# Output of a DFT surrogate (not calculations)

[ML-r2SCAN+rVV10 with HSE06 band edges] CuZn(110)/1L-SnO contact (remark: this method failed a lab check): electron barrier = 1.4 eV